Estimated by a model fitted to DFT

When Pm-3m TmAu(100) with a Fm-3m TbTe(100) overlayer is calculated with estimated r²SCAN+rVV10, the work of separation is 1.53 J/m².

When P4/nmm ZrS(001) on Pnna GeAsSe(001) is calculated with estimated r²SCAN+rVV10 (remark: this method failed a lab check: work of separation), the work of separation is 0.71 J/m².

When I4/mmm ZrAl3(001) on P-3m1 SnSe2(0001) is calculated with estimated r²SCAN+rVV10 (remark: this method failed a lab check: work of separation), the work of separation is 1.93 J/m².

We ran estimated r²SCAN+rVV10 on Pnma Co2Si(100) with a P6/mmm TaB2(10-12) overlayer and found that its work of separation is 5.26 J/m².

When Fd-3m Bi2Ru2O7(100) with a Cmcm TaB(010) overlayer is calculated with estimated r²SCAN+rVV10, the work of separation is 4.79 J/m².

We ran estimated r²SCAN+rVV10 on I4/mmm Ba2PbO4(112) with a P6_3/mmc Pm(0001) overlayer (remark: this method failed a lab check: work of separation) and found that its work of separation is 3.14 J/m².

When P2_1/c SrNb2O6(011) with a Pnnm Bi2O2S(110) overlayer is calculated with estimated r²SCAN+rVV10, the work of separation is 0.76 J/m².

When Fm-3m InTe(111) with a R-3m Bi4Se3(0001) overlayer is calculated with estimated r²SCAN+rVV10, the work of separation is 0.66 J/m².

When I-42d CuInS2(101) with an Im-3m W(110) overlayer is calculated with estimated r²SCAN+rVV10 (remark: this method failed a lab check: work of separation), the work of separation is 2.61 J/m².

When Fm-3m KI(100) with a Pm-3m LaZn(110) overlayer is calculated with estimated r²SCAN+rVV10 (remark: this method failed a lab check: work of separation), the work of separation is 0.36 J/m².

When Pmn2_1 Cu3PSe4(010) with a P6_3/mmc V2AlC(0001) overlayer is calculated with estimated r²SCAN+rVV10 (remark: this method failed a lab check: work of separation), the work of separation is 3.03 J/m².

When P4mm BaTiO3(210) with a P-42_1m BaTe3(101) overlayer is calculated with estimated r²SCAN+rVV10, the work of separation is 0.96 J/m².

We ran estimated r²SCAN+rVV10 on P6_3/mmc Os(0001) with a Cmcm FeAl6(111) overlayer and found that its work of separation is 4.45 J/m².

When P6_3/mmc Mg(10-10) with an I4_1/amd Sn(110) overlayer is calculated with estimated r²SCAN+rVV10, the work of separation is 1.3 J/m².

We ran estimated r²SCAN+rVV10 on Pnma NiSi(011) with a Cmcm NbB(010) overlayer and found that its work of separation is 4.29 J/m².

When Fm-3m Ni(111) on Fm-3m ScB12(111) is calculated with estimated r²SCAN+rVV10, the work of separation is 5.52 J/m².